formula, symmetry, method, plasma energy [eV]
Sr8Sc3TiO16, "I-42m, no. 121", ML-r²SCAN, 1.03
ScMn6Ga7Ir17Pd3, Pbam, ML-r²SCAN, 2.73
NiZn2Si2, "C2/m, no. 12", ML-r²SCAN, 5.26
Ba3Sc12Ta6Sn2N20, "I4/mmm, no. 139", ML-r²SCAN, 3.18